According to an ML model of the study of a defect (r2SCAN+rVV10, against HSE06's band edges, with one trapped carrier's self-interaction removed), interstitial H in HgK₂Cs₂Te₂Cl₂ in Pbam, #55 (remark: further charges may be stable) has a formation energy of the defect with the Fermi level at mid-gap, under growth conditions that favour it of 1.74 eV.
According to ML-HSE06 on a learned potential's paths, Si hopping between interstitial positions in Ca₂Si₂AsP₃ in C2, #5 (ion charge: 2, path: the easiest) has a migration energy of 0.52 eV.